Estimated by a model fitted to DFT

compound, system, functional, remark, transition level ε(+2/+1) measured from the VBM [eV]
β-Si3N4, carbon–tellurium defect pair (C_Si–Te_N), ML-hybrid DFT (HSE06), shallow levels aren't counted, 0.38